| formula | theory | VBO (film relative to the substrate) [eV] |
|---|---|---|
| Cmc21 BaMgF4(010) on I-42m Cu2CdSiTe4(110) | ML-r2SCAN+rVV10 with HSE06 band edges | -5.26 |
| cubic rubidium sulfide (110) on an orthorhombic barium iodide (100) substrate | ML-r2SCAN+rVV10 with HSE06 band edges | 1.29 |